A fitted model's guesses for real and hypothetical materials (not first-principles results):

With ML-r²SCAN+U and HSE06, we obtain for Mg14NiCoO16 (space group P21) a high-frequency dielectric constant of 3.2. Calculations on Na2LiRhO4 (space group P2/m, #10) with ML-r2SCAN meta-GGA yield a high-frequency dielectric constant of 6.1. With ML-HSE06 hybrid DFT, we obtain for Zn4B6O12S (space group I-43m) a high-frequency dielectric constant of 3.2. Calculations on Ca2InRhO6 (space group P21/c, #14) with ML-r2SCAN meta-GGA yield a high-frequency dielectric constant of 9. Calculations on NaLaZrWO6 (space group P21, #4) with ML-HSE06 hybrid DFT yield a high-frequency dielectric constant of 5.1. With ML-r²SCAN+U and PBEsol+U, we obtain for Sb2Mn4O9 (space group Pbam, #55) a high-frequency dielectric constant of 4.7. With ML-r2SCAN meta-GGA, we obtain for BiPO4 (space group P-3) an electronic part of the relative permittivity at the r²SCAN level of 3.9. With ML-HSE06, on the structure from r²SCAN+rVV10, we obtain for Zr3GeO8 (space group C222, #21) an optical dielectric constant ε∞ calculated with HSE06 of 4.2. With ML-r2SCAN meta-GGA, we obtain for PbSb2Te4 (space group R-3m, #166) a high-frequency dielectric constant of 30. With ML-r2SCAN meta-GGA, we obtain for KGaS2 (space group P63/mmc) an electronic part of the relative permittivity at the r²SCAN level of 4.8. With ML-HSE06 hybrid DFT, we obtain for CuP2O4 (space group P42/mbc) a high-frequency dielectric constant of 3.1. Calculations on TlAlSi3O8 (space group P-1, #2) with ML-r2SCAN meta-GGA yield a high-frequency dielectric constant of 2.7. Calculations on Mg2TiSiN4 (space group Pmn21, #31) with ML-r2SCAN meta-GGA yield a high-frequency dielectric constant of 5.1. Calculations on MgH2P2O6·4H2O (space group P-1, #2) with ML-HSE06 hybrid DFT yield a high-frequency dielectric constant of 2.3. With ML-r2SCAN meta-GGA, we obtain for lanthana (space group Fddd, #70) an electronic part of the relative permittivity at the r²SCAN level of 4.0. With ML-r2SCAN meta-GGA, we obtain for SrAgAlF6 (space group P-31c) a high-frequency dielectric constant of 2.1. Calculations on ScMn2O6 (space group P42/mnm, #136) with ML-PBEsol+U yield a high-frequency dielectric constant of 13. Calculations on Al6Sb4Te3 (space group Cc, #9) with ML-r2SCAN meta-GGA yield an electronic part of the relative permittivity at the r²SCAN level of 9. With ML-HSE06 hybrid DFT, we obtain for YGa(PO4)2 (space group I-4m2) a high-frequency dielectric constant of 3.1. Calculations on Al2ZnSeO6 (space group C2/m, #12) with ML-r2SCAN meta-GGA yield an electronic part of the relative permittivity at the r²SCAN level of 3.8. With ML-HSE06 hybrid DFT, we obtain for TiNiPdPt3O11 (space group P41212, #92) a high-frequency dielectric constant of 7.3. Calculations on HfMoO5 (space group Pnma, #62) with ML-r²SCANh yield a high-frequency dielectric constant of 3.5. Calculations on NbON (space group C2/m) with ML-r2SCAN meta-GGA yield an electronic part of the relative permittivity at the r²SCAN level of 7.5. With ML-HSE06 hybrid DFT, we obtain for Gd3OSF5 (space group Pm, #6) a high-frequency dielectric constant of 3.5.